Compound, Space group, Case, Theory, Remark, Defect formation energy with EF halfway between the VBM and CBM [eV]
Ca4Si2O7F2, P21/c, "Cl on F's site, in the growth that favours it most", ML-r2SCAN with HSE06 band edges, further charges may be stable, 1.05
MgTe, P63/mmc, "I on Te's site, in the growth that favours it most", ML-r2SCAN+rVV10 with HSE06 band edges, further charges may be stable, -0.39